Properties predicted by machine learning for known or invented materials.

When Ba2N (R-3m) is calculated with ML-r2SCAN+rVV10, the vibrational free energy (200 K) is -10.7 meV/atom.